ML estimates for known or invented materials:

We ran ML-DD-r²SCANH with spin-orbit coupling on MgGa3S2 [P63/mmc] and found that its estimated electronic band gap is 0.37 eV.

When MgCr4VO8 [P-42m] is calculated with ML-HSE06 hybrid DFT, the estimated electronic band gap is 2.85 eV.

We ran ML-HSE06 hybrid DFT on In4AlPAs4 [I-4] and found that its estimated electronic band gap is 1.02 eV.

When CrRh3O6 [R-3m] is calculated with ML-HSE06 hybrid DFT, the estimated electronic band gap is 2.68 eV.

When BaLa3MgGaO8 [Pmc21] is calculated with ML-HSE06 hybrid DFT, the estimated electronic band gap is 4.81 eV.

We ran ML-HSE06 hybrid DFT on Tl2B2Se7 [C2/c] and found that its estimated electronic band gap is 2.04 eV.

We ran ML-HSE06 hybrid DFT on Ca3AgAlAs2O2 [Cc] and found that its estimated electronic band gap is 1.77 eV.

We ran ML-HSE06 hybrid DFT on CaCdC [C2/m] and found that its estimated electronic band gap is 0.00 eV.